1. orthorhombic Y₂CuGe (Amm2, No. 38): ML-r2SCAN predicted energy gap 0.0 eV
2. orthorhombic Na₄VO₄(OH) (Pnma, No. 62): ML-r2SCANh predicted energy gap 5.2 eV